Estimates, from a fitted model

ML-estimated Debye temperature [K]
RbSiTaS5 (space group P-1): 220
ErMo4P12: 550
CsHgSbS3: 136
SmGaPd: 220
Ga0.48B0.52: 523
Re0.5Mo0.5: 378
Co3Si14: 599
Sm4CdRh: 181
InAl2Se3: 196
BaCu2Si2: 345
SBr4: 116
Tb2Ir3Si5: 337
Nb3Ge2P4: 488
Mg2.99Y0.01Sb0.7Bi1.3: 186
Tb6Rb4Ir7O25: 325
P0.94Si0.06: 343
Hf0.116Sn0.464Sb0.36Se2: 180
Ca3Al2V6H6O18: 535
CuAs2: 296
CdFeSe3O8: 294
Sm3Bi0.8As0.2O7: 394
Co6W6N: 394
VInNi2: 259
NbPbSe2: 162